Formula & Space group & Case & Functional & Median lifetime of the phonons responsible for heat conduction [ps] \\
\hline
MoTaO$_{3}$ & P2$_{1}$/c & at 300 K & ML-r²SCAN+U & 20.9 \\
Cu$_{2}$PdSiO$_{5}$ & C2/m & at 300 K & ML-r²SCAN+U & 15.0 \\
K3CoTe2O9 & Cmcm & at 300 K & ML-r²SCAN+U & 2.91 \\
NaTbO$_{2}$ & I4$_{1}$/amd & at 300 K & ML-r²SCAN & 25.8 \\
Bi2SnS5 & Pbam & at 300 K & ML-r²SCAN & 8.7 \\
Bi$_{2}$VO$_{5}$ & C2/c & at 300 K & ML-r²SCAN+U & 4.5 \\
MgCoSeO$_{6}$ & P-31c & at 300 K & ML-r²SCAN+U & 8.8 \\
SrGa2O4 & Imma & at 300 K & ML-r²SCAN & 5.6 \\